These calculated values have been blurred a little, so none is exact.

We report the approximate HSE06 complex binding energy (N_O⁺ + Sn_Si⁰ + 2 h⁺ ⇌ (N_O–Sn_Si)³⁺, positive if bound) for Sn_Si-N_O in α-quartz SiO₂ (#154) (remark: the host may rearrange around N_O–Sn_Si(+3); N_O–Sn_Si(+3) may not be converged) as 1.4 eV.
The approximate HSE06 data give the complex binding energy (V_Mo⁻ + V_Mo⁰ ⇌ (V_Mo–V_Mo)⁻, positive if bound) for V_Mo-V_Mo in 2H-MoS₂ (remark: v_Mo–v_Mo(-1) can rearrange into a lower defect; v_Mo–v_Mo can rearrange into a lower defect; the host may rearrange around v_Mo–v_Mo(-1)) as 2.59 eV.
Note that the approximate HSE06 complex binding energy (Hf_Zr⁰ + La_Zr⁺ ⇌ (Hf_Zr–La_Zr)⁺, positive if bound) for La_Zr-Hf_Zr in monoclinic ZrO₂ (#14) (remark: the host may rearrange around Hf_Zr–La_Zr(+1); the host may rearrange around La_Zr(+1)) is about 0.1 eV.
When Zr_Hf-C_O in ferroelectric orthorhombic HfO₂ is treated with approximate PBE0, the complex binding energy (C_O⁺ + Zr_Hf⁰ ⇌ (C_O–Zr_Hf)⁺, positive if bound) is 0.1 eV.
The entry for Ta_Zr-Ge_Zr in baddeleyite (ZrO₂) records the approximate HSE06 complex binding energy (Ge_Zr⁺ + Ta_Zr⁺ ⇌ (Ge_Zr–Ta_Zr)²⁺, positive if bound) as -0.52 eV.
As for Si on Hf's site next to Si on Hf's site in HfSiO4 (I41/amd), the complex binding energy (Si_Hf⁰ + Si_Hf⁰ ⇌ (Si_Hf–Si_Hf)⁰, positive if bound) with approximate r²SCAN comes out at 0.81 eV.
